{"compound": "Ag48HgS23", "space_group": "Amm2", "method": "ML-r²SCAN+rVV10", "hole effective mass m_h* [mₑ]": 1.44}
{"compound": "C3H5F6LiSn4O3Mn", "space_group": "P-1", "method": "ML-r²SCAN+rVV10", "hole effective mass m_h* [mₑ]": 8.1}
{"compound": "AlBa3ClSe4", "space_group": "Pnma", "method": "ML-r²SCAN+rVV10", "hole effective mass m_h* [mₑ]": 1.48}
{"compound": "Ge4Mn2O14Ra3", "space_group": "Cccm", "method": "ML-r²SCAN+U", "hole effective mass m_h* [mₑ]": 13.3}